P-3m1 Mg3Sb2(0001) on P-3m1 HfS2(0001) was studied in ML-r²SCAN+rVV10 (remark: this method failed a lab check), where its work of separation equals 0.6 J/m2. the Al(100) (Fm-3m)/BAsO4(100) (I-4) interface was studied in ML-r²SCAN+rVV10 (remark: this method failed a lab check), where its work of separation equals 1.6 J/m2.